ML-r2SCAN+rVV10 shifted to the HSE06 gap predicts that C₇H₅MgN₅O₃ (space group P1̄) has a long-wavelength refractive index of 1.77.
ML-r2SCAN predicts that In₅PdNiSr (space group I4/mmm) has a longitudinal acoustic velocity of 3.85 km/s.
ML-r2SCAN+U gives Ca3Ni3SnO8 (space group R-3m) a θCW of -17 K.
ML-r2SCAN and r2SCAN+rVV10 gives Sr3GeTe4 (space group P4/mmm) a frequency of the highest polar LO mode of 168 1/cm.